Estimates for ideal, clean interfaces

| crystal | theory | remark | W_sep [J/m^2] |
|---|---|---|---|
| trigonal IrGe4(10-11) deposited on cubic NdMg2(100) | ML-predicted r2SCAN+rVV10 | - | 2.5 |
| C2/m TaSb2(10-1) on Pnma PbCl2(100) | ML-predicted r2SCAN+rVV10 | this method failed a lab check: work of separation | 0.3 |
| trigonal TiSe2(0001) deposited on cubic V3Sn(111) | ML-predicted r2SCAN+rVV10 | - | 2 |
| P6/mmm HfB2(11-20) on I41/amd Sn(110) | ML-predicted r2SCAN+rVV10 | - | 2.3 |
| monoclinic Ni3Sn4(001) deposited on tetragonal Pt2Si(101) | ML-predicted r2SCAN+rVV10 | - | 2.3 |
| R-3c GaF3(10-14) on Fm-3m NaCl(110) | ML-predicted r2SCAN+rVV10 | - | 0.8 |
| tetragonal In(001) deposited on rhombohedral LaCuO2(01-12) | ML-predicted r2SCAN+rVV10 | this method failed a lab check: work of separation | 0.7 |
| hexagonal Sc5Si3(0001) deposited on cubic CaF2(111) | ML-predicted r2SCAN+rVV10 | this method failed a lab check: work of separation | 0.9 |